Machine-learning estimates, not calculations

When F-43m AlAs(110) on R-3m KYS2(0001) is calculated with ML-predicted r²SCAN+rVV10, the work of separation W<sub>sep</sub> is 0.22 J m-2.

When Ce(001) in contact with ZrSi<sub>2</sub>(001) (C49 structure) is calculated with ML-predicted r²SCAN+rVV10 (remark: this method has passed no lab check, and failed one on pairs that react), the work of separation W<sub>sep</sub> is 2.68 J m-2.

When Fm-3m HfN(100) on P4/mcc NbTe4(110) is calculated with ML-predicted r²SCAN+rVV10, the work of separation W<sub>sep</sub> is 1.13 J m-2.

When a TaIr<sub>3</sub>(100) (Pm-3m)/TiRu(100) (Pm-3m) stack is calculated with ML-predicted r²SCAN+rVV10, the work of separation W<sub>sep</sub> is 6 J m-2.

When a RuB<sub>2</sub>(001) (Pmmn)/HfB<sub>2</sub>(10-11) (P6/mmm) stack is calculated with ML-predicted r²SCAN+rVV10, the work of separation W<sub>sep</sub> is 3.76 J m-2.

We ran ML-predicted r²SCAN+rVV10 on a NdSb(100) (Fm-3m)/NdSe(100) (Fm-3m) stack and found that its work of separation W<sub>sep</sub> is 0.88 J m-2.

We ran ML-predicted r²SCAN+rVV10 on a TiB(001) (Pnma)/KLaS<sub>2</sub>(0001) (R-3m) stack (remark: this method failed a lab check: work of separation) and found that its work of separation W<sub>sep</sub> is 0.43 J m-2.

We ran ML-predicted r²SCAN+rVV10 on a Ta<sub>2</sub>N(10-10) (P-31m)/PdHg(101) (P4/mmm) stack and found that its work of separation W<sub>sep</sub> is 2.78 J m-2.

When a TiB(210) (Pnma)/SnTe(100) (Fm-3m) stack is calculated with ML-predicted r²SCAN+rVV10 (remark: this method failed a lab check: work of separation), the work of separation W<sub>sep</sub> is 2.03 J m-2.

We ran ML-predicted r²SCAN+rVV10 on P63/mmc CuS(0001) on I-42d CuAlS2(110) (remark: this method failed a lab check: work of separation) and found that its work of separation W<sub>sep</sub> is 0.84 J m-2.

When an AgBr(100) (Fm-3m)/ThO<sub>2</sub>(111) (Fm-3m) stack is calculated with ML-predicted r²SCAN+rVV10, the work of separation W<sub>sep</sub> is 0.51 J m-2.

We ran ML-predicted r²SCAN+rVV10 on an IrSi(011) (Pnma)/Nd<sub>2</sub>O<sub>2</sub>S(0001) (P-3m1) stack (remark: this method failed a lab check: work of separation) and found that its work of separation W<sub>sep</sub> is 1.56 J m-2.